Surrogate-model predictions

[ML-estimated r2SCAN] ZrO2 [P42/nmc], Ni migration by the interstitial mechanism, tetragonal, charge +3: migration barrier = 1.97 eV
[surrogate HSE06] SiC [F-43m], interstitial calcium diffusion, 3C, charge +2: rate-limiting migration barrier = 2.26 eV